LaBi$_3$Te$_6$ (#12), Bi monovacancy; ML-r2SCAN+rVV10 with HSE06 band edges (remark: further charges may be stable); (0/-1) charge transition level above the VBM: 0.25 eV
Bi (#166), ruthenium dissolved at low concentration; ML-r2SCAN+rVV10; impurity solution energy relative to its pure element: 2.42 eV
K$_6$GaAs$_3$ (#107); ML-r2SCAN; incompressibility: 17.4 GPa
Y3AuGa3Ge2 (P-62m), (0001) surface; ML-RPBE; E$_{ads}$(H) from RPBE: -0.36 eV
Cu2 Ge1 S4 Zn1 (No. 121), N incorporated on the S sublattice, in the growth that favours it most; ML-r2SCAN with HSE06 band edges (remark: further charges may be stable); defect formation energy with E$_F$ halfway between the VBM and CBM: 2.28 eV
SrAu$_2$SnSe$_4$ (#23), substitutional Mg impurity at the Sr site; ML-HSE06 (remark: further charges may be stable); (0/-1) charge transition level above the VBM: 1.30 eV
CaBiMo4O11 (C2); ML-r2SCAN; clamped-ion permittivity ε$_∞$ computed with the r2SCAN functional: 9.1
AgSbSO$_2$ (#216), (110) surface; ML-r2SCAN; ionization energy: 5.97 eV
Y$_2$Co$_5$Ni$_{12}$ (#82); ML-r2SCAN; plasma frequency: 3.12 eV
Sr$_{0.9}$Ga$_{0.1}$O$_{1.05}$ in contact with gallium nitride; ML-r2SCAN with hybrid band edges (remark: a learned potential made the glass; this method failed a lab check); conduction band offset (CBO, Sr$_{0.9}$Ga$_{0.1}$O$_{1.05}$ minus GaN): 1.10 eV
β-AlIn$_{0.5}$Ga$_{0.5}$O$_3$–β-In$_{0.25}$Ga$_{1.75}$O$_3$ heterointerface grown on β-Al$_{0.75}$In$_{0.25}$GaO$_3$(001); an ML model of a dielectric-dependent hybrid with spin–orbit coupling (remark: this method failed a lab check); E$_v$(β-AlIn$_{0.5}$Ga$_{0.5}$O$_3$) - E$_v$(β-In$_{0.25}$Ga$_{1.75}$O$_3$): 0.01 eV
a-Se$_{0.49}$Te$_{0.41}$Ge$_{0.1}$; ML-r2SCAN+rVV10 (remark: a learned potential made the glass); formation energy E$_f$: 0.02 eV/atom
Rb$_2$Cd$_2$TeO$_6$ (#12); ML-PBEsol; shear modulus G: 28.1 GPa
Mg$_3$AsP (#11); ML-r2SCAN+rVV10; electron effective mass: 0.38 m_e
copper (111)/fluorite-type lead fluoride (111) interface; ML-r2SCAN+rVV10 with HSE06 band edges; n-type SBH: 2.34 eV
Hg$_{0.0625}$Cd$_{0.9375}$S$_{0.75}$Te$_{0.25}$–gallium phosphide heterointerface grown on GaSb(001); ML-HSE06 with spin–orbit coupling (remark: this method failed a lab check); E$_v$(Hg$_{0.0625}$Cd$_{0.9375}$S$_{0.75}$Te$_{0.25}$) - E$_v$(GaP): -0.70 eV
Pb$_3$ZrRu$_2$O$_9$ (#8), substitutional La impurity at the Ru site; ML-HSE06 (remark: further charges may be stable); (+1/0) charge transition level above the VBM: 0.40 eV
K$_4$MgP$_{14}$ (#13); ML-r2SCAN; E$_{form}$: -0.44 eV/atom
Cd3Sn4HgBi2P4 (R3m); ML-r2SCAN+rVV10; E$_{form}$: -0.02 eV/atom
InGeSe (#166); ML-HSE06, on the structure from r2SCAN+rVV10; electronic contribution to the relative permittivity at the HSE06 level: 9.0
SiSb3TeMoRh2 (P-3m1); ML-r2SCAN; E$_{form}$: -0.31 eV/atom
BeHg$_3$S$_4$ (#215), (100) surface; ML-r2SCAN; S adsorption energy (r2SCAN): 0.78 eV
Pm$\bar{3}$m ScPt (110) on a F$\bar{4}$3m boron nitride (100) substrate, fit 2; ML-r2SCAN+rVV10 with HSE06 band edges (remark: this method failed a lab check); n-type SBH: 3.21 eV
C2/m Pt$_3$Si (11$\bar{1}$) with an I4/mmm Y$_2$BiO$_2$ (103) overlayer; ML-r2SCAN+rVV10 (remark: this method failed a lab check); separation work: 1.99 J/m^2